| compound | symmetry | theory | remark | result |
|---|---|---|---|---|
| MoNi₂(0001) surface | P6₃/mmc, hexagonal | ML-DFT-r2SCAN | - | E_vac − EF 4.77 eV |
| NiZn on β-Ga2O3(100) | - | ML-r2SCAN with HSE06 band edges | this method failed a lab check | electron barrier height 0.29 eV |
| a-Sb₀.₁₁Te₀.₃₄Se₀.₅₅ | - | an ML model of a learned potential | - | ρ 5.09 g/cc |
| tetragonal PrOI (001)/orthorhombic SrZnO₂ (100) interface | - | ML-r2SCAN+rVV10 with HSE06 band edges | 4f levels left out | Ev(film) - Ev(substrate) -2.09 eV |